CaNi2Rh2 [I4/mmm]; ML-r²SCAN; real part of the dielectric constant at a wavelength of 633 nm -8.3
Sb8Ti7V16Y [P-31m]; ML-r²SCAN; real part of the dielectric constant at a wavelength of 633 nm 5.0
Fe3Ga2Mg2 [C2/m]; ML-r²SCAN; real part of the dielectric constant at a wavelength of 633 nm -1.9
CoCu2Ta [P4mm]; ML-r²SCAN; real part of the dielectric constant at a wavelength of 633 nm 2.4
AlCFeMn2 [P4/mmm]; ML-r²SCAN; real part of the dielectric constant at a wavelength of 633 nm 3.8
BiGe4Mg3 [C2/m]; ML-r²SCAN; real part of the dielectric constant at a wavelength of 633 nm 0.3
Ca2Ir3ZnSb4 [P-4m2]; ML-r²SCAN; real part of the dielectric constant at a wavelength of 633 nm -2.4
Ge2Pd4Sn2Sr3 [P-3m1]; ML-r²SCAN; real part of the dielectric constant at a wavelength of 633 nm -5.9
F7Ga2Sr3 [R-3m]; ML-r²SCAN; real part of the dielectric constant at a wavelength of 633 nm 2.2
Au2Ga3Rh [C2/m]; ML-r²SCAN; real part of the dielectric constant at a wavelength of 633 nm -7.6
Pt2TiV2 [Pmmn]; ML-r²SCAN; real part of the dielectric constant at a wavelength of 633 nm 3.4
Hf4La3Sb4 [Immm]; ML-r²SCAN; real part of the dielectric constant at a wavelength of 633 nm 3.8